Estimates for ideal, clean interfaces

formula & method & remark & work of separation [J/m²] \\
\hline
Pt(111) coating on MoN(0001) & surrogate r2SCAN+rVV10 & this method has passed no lab check, and failed one on pairs that react & 2.84 \\
Cd(0001) on Ti-ended Ti5Si3(10−11) (Mn5Si3 structure) & surrogate r2SCAN+rVV10 & this method has passed no lab check, and failed one on pairs that react & 2.12 \\
Cu(001) coating on rutile-type SiO2(100) & surrogate r2SCAN+rVV10 & this method failed a lab check: a work of adhesion's change between two substrates & 0.46 \\
P21/c TaON(11-1) on P-3m1 SnS2(0001) & surrogate r2SCAN+rVV10 & - & 0.31 \\
Pmmn Ag3Sn(100) on Pnma Cr3C(010) & surrogate r2SCAN+rVV10 & - & 3.32 \\
LuRh2(110) [Fd-3m]/Hf5Te4(100) [I4/m] junction & surrogate r2SCAN+rVV10 & - & 2.04 \\
PtGe2(110) [Pnnm]/Cs2HgO2(101) [I4/mmm] junction & surrogate r2SCAN+rVV10 & this method failed a lab check: work of separation & 0.34 \\
VIr3(100) [Pm-3m]/GaN(10-10) [P6_3mc] junction & surrogate r2SCAN+rVV10 & this method failed a lab check: work of separation & 3.29 \\
MnPt(110) [P4/mmm]/ThRh3(100) [Pm-3m] junction & surrogate r2SCAN+rVV10 & - & 4.57 \\
Fm-3m K2SnCl6(110) on F-43m TiCoSb(110) & surrogate r2SCAN+rVV10 & - & 1.5 \\
I41/amd Zr9S2(001) on Immm V3B4(001) & surrogate r2SCAN+rVV10 & - & 4.51 \\
P-3m1 HfS2(0001) on P63/mmc K3Bi(10-10) & surrogate r2SCAN+rVV10 & - & 0.51 \\
Fm-3m ScSe(100) on I41/a BaWO4(112) & surrogate r2SCAN+rVV10 & this method failed a lab check: work of separation & 0.82 \\
Pmn21 AgCd2GaS4(110) on P-3m1 Tm2O2S(0001) & surrogate r2SCAN+rVV10 & - & 0.49 \\
YAg(110) [Pm-3m]/K2PtS2(011) [Immm] junction & surrogate r2SCAN+rVV10 & this method failed a lab check: work of separation & 0.89 \\
Pm-3m VRh3(100) on Fm-3m HgF2(110) & surrogate r2SCAN+rVV10 & this method failed a lab check: work of separation & 3.19 \\
P4/nmm SrTiN2(001) on I41/a BaWO4(001) & surrogate r2SCAN+rVV10 & - & 0.84 \\
Nb2GaC(0001) [P6_3/mmc]/MgSb2O6(101) [P4_2/mnm] junction & surrogate r2SCAN+rVV10 & this method failed a lab check: work of separation & 4.17 \\
Ce(111) coating on YB2(10−11) & surrogate r2SCAN+rVV10 & this method has passed no lab check, and failed one on pairs that react & 2.44 \\
Mo2C(101) [Pbcn]/ThN(111) [Fm-3m] junction & surrogate r2SCAN+rVV10 & - & 3.79 \\
W2C(101) [Pbcn]/Ti(10-10) [P6_3/mmc] junction & surrogate r2SCAN+rVV10 & - & 5.91 \\
FeSi(110) [P2_13]/BN(110) [F-43m] junction & surrogate r2SCAN+rVV10 & - & 2.01 \\
YH2(111) [Fm-3m]/LiI(111) [Fm-3m] junction & surrogate r2SCAN+rVV10 & this method failed a lab check: work of separation & 0.34 \\
Co2MnSi(111) [Fm-3m]/LuPd(100) [Pm-3m] junction & surrogate r2SCAN+rVV10 & - & 4.01 \\
SrSn(001) [Cmcm]/K2Se(111) [Fm-3m] junction & surrogate r2SCAN+rVV10 & this method failed a lab check: work of separation & 0.42 \\
Ac(100) [Fm-3m]/Cr2AlC(0001) [P6_3/mmc] junction & surrogate r2SCAN+rVV10 & - & 2.7 \\
TiSe2(0001) [P-3m1]/Er2O2Se(0001) [P-3m1] junction & surrogate r2SCAN+rVV10 & this method failed a lab check: work of separation & 0.37 \\
ZrTe(11-20) [P-6m2]/Ag(111) [Fm-3m] junction & surrogate r2SCAN+rVV10 & - & 1.45 \\
PtSe2(0001) [P-3m1]/ZrN(100) [Fm-3m] junction & surrogate r2SCAN+rVV10 & - & 1.47 \\
PrB6(111) [Pm-3m]/Pd(100) [Fm-3m] junction & surrogate r2SCAN+rVV10 & - & 3.09 \\
Pm-3m FeNi3(100) on Pm-3m ScAl3(110) & surrogate r2SCAN+rVV10 & - & 3.59 \\
Fm-3m NbN(100) on Pmn21 Ag3PS4(100) & surrogate r2SCAN+rVV10 & this method failed a lab check: work of separation & 1 \\